Compound & Space group & Case & Method & Result \\
\hline
Bi8Mo7Se14S12 & P1, No. 1 & - & ML-r²SCAN+rVV10 & mean lattice thermal conductivity with one isotope of each element at 300 K by the Boltzmann equation in r2SCAN 5 W/(m K) \\
Gd2MoO6 & I4_1/acd, No. 142 & at a temperature of 300 K & ML-r2SCAN & isotopically pure lattice thermal conductivity 2.6 W/(m K) \\
YMgScZrO6 & C2/m & at 300 K & ML-r2SCAN & isotopically pure lattice thermal conductivity 5 W/(m K) \\
Ba4NdFeMoO11 & P1, No. 1 & at a temperature of 300 K & ML-r2SCAN & isotopically pure lattice thermal conductivity 1.4 W/(m K) \\
Ca3SrSe4 & Cmmm & temperature: 300 & ML-r2SCAN & mean lattice thermal conductivity with one isotope of each element at 300 K by the Boltzmann equation in r2SCAN 10 W/(m K) \\
TlCu3Se2 & C2/m, No. 12 & temperature: 300 & ML-r2SCAN & mean lattice thermal conductivity with one isotope of each element at 300 K by the Boltzmann equation in r2SCAN 0.5 W/(m K) \\
Ba3Mg2O5 & P4/mmm, No. 123 & at a temperature of 300 K & ML-r²SCAN+U & isotopically pure lattice thermal conductivity 4 W/(m K) \\
KPO3 & Pnma & - & ML-r2SCAN & mean lattice thermal conductivity with one isotope of each element at 300 K by the Boltzmann equation in r2SCAN 1.2 W/(m K) \\
Na2CdZn3Ga2S8 & P4mm & - & ML-r²SCAN+rVV10 & mean lattice thermal conductivity with one isotope of each element at 300 K by the Boltzmann equation in r2SCAN 2.2 W/(m K) \\
Na2Zn2Si8O19 & C2 & at 300 K & ML-r2SCAN & isotopically pure lattice thermal conductivity 1.9 W/(m K) \\
Cs3TlBi2 & Ibam, No. 72 & temperature: 300 & ML-r2SCAN & mean lattice thermal conductivity with one isotope of each element at 300 K by the Boltzmann equation in r2SCAN 0.3 W/(m K) \\
CsK2Au3Sb2 & R-3m & - & ML-r²SCAN+rVV10 & mean lattice thermal conductivity with one isotope of each element at 300 K by the Boltzmann equation in r2SCAN 0.5 W/(m K) \\